Estimates, from a fitted model

Columns: ML-estimated total thermal conductivity [W/m·K]; ML-estimated incompressibility [GPa]; ML-estimated coefficient of linear thermal expansion [10⁻⁶/K]; ML-estimated melting point [K]
KYSe<sub>2</sub>, 3.2 39.5 17 1700
Si<sub>3</sub>Ni, 29 129 9 1100
SrCu<sub>2</sub>P<sub>1.9</sub>Sb<sub>0.1</sub>, 15 76 16 1400
AgTe<sub>2</sub>, 6.6 47.1 18 800
Ba2CoTaO6, 3.2 160 9 2300
TaNiSb, 8 144 9 1600
KNiBr<sub>3</sub>, 1.0 19.5 30 910
Zn<sub>0.77</sub>Mn<sub>0.23</sub>S, 5.6 72 6.9 1600
Sc<sub>2</sub>SnO<sub>5</sub> (No. 15), 7.7 172 7.1 2400
NaInSi<sub>3</sub>O<sub>8</sub>, 2.5 76 8 1600
Lu<sub>2</sub>Eu<sub>2</sub>Er<sub>2</sub>Si<sub>6</sub>O<sub>21</sub>, 4.1 148 3.2 2100
HfMgSnSe3S2, 1.2 44.7 12 1300
KBaF3, 2.4 40.1 25 1300
Sc<sub>2</sub>Ge<sub>2</sub>O<sub>7</sub>, 7.2 159 3.9 1900
VAg<sub>3</sub>Se<sub>4</sub>, 0.75 23.9 14 940
CdB<sub>2</sub>GeS<sub>6</sub>, 2.1 40.4 10 1000